Machine-learning estimates, not calculations

## 3C-SiC, 1NN complex of the Ge_Si substitutional defect with a single Ni atom replacing Si
surrogate HSE06 results
binding energy (positive if they attract) (Ge_Si(0) + Ni_Si(-1) → Ge_Si–Ni_Si(-1)): -0.09 eV

## monoclinic HfO2, one Cr atom in an interstitial position with F at an interstitial site as its nearest neighbour
ML-estimated HSE06 results
binding energy of the complex formed via Cr_i(+1) + F_i(-1) → Cr_i–F_i(0): 0.55 eV

## silicon, complex of palladium replacing a silicon atom and a Cl_i interstitial
surrogate HSE06 results
binding energy for E_F pinned at the conduction band's bottom: 1.34 eV

## α-quartz SiO2, extra, interstitial Cu atom paired with an extra, interstitial Na atom
ML-predicted HSE06 results
neutral complex dissociation energy: 3.96 eV

## wurtzite GaN (P63mc), Ge_Ga-Re_Ga complex
ML-HSE06 results
complex binding energy for total charge +1: 0.04 eV

## beta-Ga2O3 (C2/m), Se occupying one O site and Hf on the Ga sublattice side by side
ML-estimated HSE06 results
pair binding energy for a Fermi level at mid-gap: -0.4 eV

## Hf0.5Zr0.5O2 in hafnia's polar orthorhombic form, with Hf and Zr in alternate (001) planes, Ga_Hf-P_Hf pair
ML-predicted HSE06 results
binding energy (positive if they attract) (Ga_Hf(-1) + P_Hf(-3) → Ga_Hf–P_Hf(-4)): 0.05 eV